Approximate values from a learned model for possibly hypothetical materials (not first-principles results).

Calculations on KUCl6 (P-3m1, no. 164) with ML-r2SCAN+U yield a mean electron effective mass of 11.7 electron masses.

Calculations on SrCeO2I (Cmcm, no. 63) with ML-r2SCAN+U yield a mean electron effective mass of 1.01 electron masses.

With ML-r2SCAN+rVV10, without spin-orbit coupling, over all directions, we obtain for Rb3Bi2SbTe6 (C2/m, no. 12) a mean electron effective mass of 0.234 electron masses.

With ML-r2SCAN+rVV10, we obtain for Sc2SnO4 (C2/c, no. 15) a mean electron effective mass of 1.11 electron masses.

With ML-r2SCAN+rVV10, we obtain for Y5AgSnSe3S8 (P31, no. 144) a mean electron effective mass of 0.75 electron masses.

With ML-r2SCAN+rVV10, we obtain for Sr12H15ClN2O5 (P-1, no. 2) a mean electron effective mass of 1.68 electron masses.

Calculations on AlRhZrO5 (P-1) with ML-r2SCAN yield a mean electron effective mass of 1.62 electron masses.

With ML-r2SCAN, we obtain for Sr3ZrSe5 (Cmcm, no. 63) a mean electron effective mass of 0.66 electron masses.

With ML-r2SCAN+rVV10, we obtain for Rb3CeSb3As4 (P21/c, no. 14) a mean electron effective mass of 6.3 electron masses.

Calculations on Sr3Zn4HgO8 (P-1) with ML-r2SCAN yield a mean electron effective mass of 0.41 electron masses.

Calculations on BaCe2O4 (Pnma, no. 62) with ML-HSE06 with spin-orbit coupling where it matters, over all directions yield a mean electron effective mass of 0.82 electron masses.

With ML-r2SCAN+U, we obtain for Ce3V3Zn6Co2O20 (C2/m, no. 12) a mean electron effective mass of 10.1 electron masses.

With ML-r2SCAN+rVV10, we obtain for LaO(BrO3) (Pcca) a mean electron effective mass of 2.9 electron masses.

With ML-r2SCAN+rVV10, we obtain for TaAl5Te8 (C2) a mean electron effective mass of 1.05 electron masses.

With ML-r2SCAN+rVV10, we obtain for C4H8Cl2O2Sn (P21/c, no. 14) a mean electron effective mass of 2.10 electron masses.

Calculations on Tb2SnO5 (Cmcm, no. 63) with ML-r2SCAN yield a mean electron effective mass of 0.44 electron masses.